At the ML-r²SCAN+rVV10 with HSE06 band edges level, the NiSi2(110)–ML WSSe (Se side down) interface (remark: this method failed a lab check) shows a Schottky barrier height for electrons of 1.45 eV. At the ML-r²SCAN+rVV10 with HSE06 band edges level, the ZrSiTe–ML BiOCl interface (remark: this method failed a lab check) shows a Schottky barrier height for electrons of 0.21 eV. At the ML-r²SCAN+rVV10 with HSE06 band edges level, the Pd(100)–ML PbI2 interface (remark: this method failed a lab check) shows a Schottky barrier height for electrons of 1.00 eV. According to ML-r²SCAN+rVV10 with HSE06 band edges, the Ti2CCl2–ML MoSe2 interface (remark: this method failed a lab check) has a Schottky barrier height for electrons of 0.92 eV. At the ML-r²SCAN+rVV10 with HSE06 band edges level, the Au(110)–ML BiOI interface (remark: this method failed a lab check) shows a Schottky barrier height for electrons of -0.40 eV. According to ML-r²SCAN+rVV10 with HSE06 band edges, the Hf(0001)–ML TiS3 interface (remark: this method failed a lab check) has a Schottky barrier height for electrons of -0.02 eV. According to ML-r²SCAN+rVV10 with HSE06 band edges, the Ru(0001)–ML arsenene interface (remark: this method failed a lab check) has a Schottky barrier height for electrons of 0.86 eV. According to ML-r²SCAN+rVV10 with HSE06 band edges, the VS2–ML SnSe2 interface (remark: this method failed a lab check) has a Schottky barrier height for electrons of 0.50 eV. At the ML-r²SCAN+rVV10 with HSE06 band edges level, the Au(110)–ML MoSSe (S side down) interface (remark: this method failed a lab check) shows a Schottky barrier height for electrons of 0.38 eV. According to ML-r²SCAN+rVV10 with HSE06 band edges, the VS2–ML HfSe2 interface (remark: this method failed a lab check) has a Schottky barrier height for electrons of 0.77 eV. At the ML-r²SCAN+rVV10 with HSE06 band edges level, the Ag(100)–ML h-BN interface (remark: this method failed a lab check) shows a Schottky barrier height for electrons of 2.47 eV. According to ML-r²SCAN+rVV10 with HSE06 band edges, the PdTe2–ML HfSe2 interface (remark: this method failed a lab check) has a Schottky barrier height for electrons of 0.27 eV. According to ML-r²SCAN+rVV10 with HSE06 band edges, the Pt3Sn(111)–ML ZrS2 interface (remark: this method failed a lab check) has a Schottky barrier height for electrons of 0.47 eV. At the ML-r²SCAN+rVV10 with HSE06 band edges level, the CoSi2(110)–ML ZrS3 interface (remark: this method failed a lab check) shows a Schottky barrier height for electrons of 0.15 eV. According to ML-r²SCAN+rVV10 with HSE06 band edges, monolayer GaTe on VS2 (remark: this method failed a lab check) has a Schottky barrier height for electrons of 1.61 eV. According to ML-r²SCAN+rVV10 with HSE06 band edges, the TaSe2–ML PtS2 interface (remark: this method failed a lab check) has a Schottky barrier height for electrons of 1.30 eV.